Crystal  Theory  Remark  Predicted E_Tauc [eV]
non-crystalline Ba0.42As0.27S0.31  ML-r²SCAN with HSE06's shift  a learned potential made the glass; this method failed a lab check  2.04
amorphous Si67B20P9Ge4 oxide  ML-r²SCAN with HSE06's shift  a learned potential made the glass; this method failed a lab check  7.00
non-crystalline lanthanum aluminum hafnium yttrium oxynitride (Al/(La+Al+Hf+Y) = 0.19, Hf/(La+Al+Hf+Y) = 0.09, Y/(La+Al+Hf+Y) = 0.09, N/(N+O) = 0.56)  ML-r²SCAN with HSE06's shift  a learned potential made the glass; this method failed a lab check  2.89
amorphous Mo60Si40 oxynitride with 39% N  ML-r²SCAN with HSE06's shift  a learned potential made the glass; this method failed a lab check  3.19
non-crystalline boron phosphorus oxynitride (P/(B+P) = 0.15, N/(N+O) = 0.05)  ML-r²SCAN with HSE06's shift  a learned potential made the glass; this method failed a lab check  6.87
non-crystalline Nb0.64Zr0.36O2.32  ML-r²SCAN with HSE06's shift  a learned potential made the glass; this method failed a lab check  4.26
non-crystalline Si0.14Te0.32Se0.14S0.4  ML-r²SCAN with HSE06's shift  a learned potential made the glass; this method failed a lab check  0.92
non-crystalline As0.02Te0.26Se0.72  ML-r²SCAN with HSE06's shift  a learned potential made the glass; this method failed a lab check  0.99